# Neural-network predictions (not simulated directly)

KTa$_x$Sb$_{1-x}$O$_3$ (x = 0.25)/Sr$_x$Pb$_{1-x}$ZrO$_3$ (x = 0.5) heterojunction, (001) orientation, at the in-plane lattice constant of KTa$_{0.75}$Sb$_{0.25}$O$_3$ by an ML model of a dielectric-dependent hybrid + SOC (remark: this method failed a lab check) -> VBO (KTa$_{0.25}$Sb$_{0.75}$O$_3$ relative to Sr$_{0.5}$Pb$_{0.5}$ZrO$_3$) -1.54 eV
monoclinic V$_2$InFe$_2$Ni$_4$O$_{13}$ [Cm, monoclinic] by ML-HSE06, on the structure from r2SCAN+U -> optical dielectric constant ε$_∞$ calculated with HSE06 5.22
single-layer Bi$_2$Se$_3$ contacted by Au(111) by ML-r2SCAN+rVV10 with HSE06 band edges (remark: this method failed a lab check) -> electron barrier height -0.69 eV
cubic AlP(100)/rhombohedral RbHoSe$_2$(10-14) by ML-r2SCAN+rVV10 (remark: this method failed a lab check) -> work per unit area to separate the interface into two free surfaces 0.88 J m⁻²
Hf3Al2Ag6Te11Se [P-1] by ML-r²SCAN -> static dielectric constant ε$_0$ 12.6
rhombohedral Y$_5$Tl$_2$B$_8$ [R-3m, rhombohedral] by ML-r²SCAN -> mean linear CTE at room temperature 9.7 ppm/K
a-Zr$_{23.1}$Si$_{11.6}$B$_{2.6}$O$_{41.4}$N$_{21.3}$ by ML-r2SCAN+rVV10 (remark: a learned potential made the glass) -> formation energy -2.65 eV per atom
monoclinic Sr$_{21}$B$_6$N$_{20}$ [Pm, monoclinic], neutral vacant nitrogen site, N-rich by ML-r²SCAN -> formation energy E$_f$ 0.41 eV
a-ITZO (Sn:In:Zn = 53:24:23) by ML-r2SCAN+rVV10 (remark: a learned potential made the glass) -> formation energy -1.73 eV per atom
a-Si$_{28.1}$Ta$_{7.5}$O$_{43.8}$N$_{20.6}$ by ML-r²SCAN (remark: a learned potential made the glass) -> formation energy -2.21 eV per atom
N solute in Pd at 500 K by ML-r²SCAN -> free energy of solute segregation to grain boundaries -0.39 eV
P4/nmm Bi2OS2(001) on P-421m AgYTe2(101) by ML-r2SCAN+rVV10 (remark: this method failed a lab check) -> work per unit area to separate the interface into two free surfaces 0.42 J m⁻²
ScTa2Ir3 [P4/mmm] by ML-r²SCAN -> plasma energy ħω_p 5.33 eV
V$_2$H/c-BN(001) by ML-r²SCAN -> interface energy 2.91 J m⁻²
amorphous germanium-selenium-sulfur (23 at.% Ge, 32 at.% Se and 45 at.% S) by ML-r2SCAN+D3 (remark: a learned potential made the glass) -> formation energy -0.14 eV per atom
triclinic Ba$_3$Ra$_3$In$_4$O$_{10}$F$_4$ [P-1, triclinic] by ML-r²SCAN -> K$_0$ 88 GPa
rhombohedral ZnSbF$_6$ [R-3, rhombohedral] by ML-GGA-PBEsol -> shear modulus 19.3 GPa
CaCrF4 [Imm2] by ML-r²SCAN (remark: without LO-TO splitting) -> highest phonon wavenumber at q = 0 (without LO–TO splitting) 506 cm^-1
monoclinic LiCrTa$_2$Se$_2$S$_5$ [C2, monoclinic] by ML-r2SCAN+rVV10 -> estimated band-gap energy 0.75 eV
tetragonal Sr$_2$AgInO$_3$Se [P4/nmm, tetragonal], (101) slab by ML-r²SCAN -> surface energy γ 0.80 J m⁻²
amorphous As24Ge3In5Se68 by ML-r2SCAN+rVV10 (remark: a learned potential made the glass) -> ρ 4.50 g cm⁻³
monoclinic gallium orthotantalate (GaTaO$_4$) [C2/m, monoclinic] by ML-HSE06 with spin-orbit coupling where it matters, over all directions -> effective mass of electrons 1.33 mₑ
tetragonal RuRh$_3$Zn$_2$ [P4/mmm, tetragonal] by ML-r²SCAN -> plasma energy ħω_p 5.49 eV
Y2Pt9Al16 [Immm] by ML-r²SCAN -> plasma energy ħω_p 4.11 eV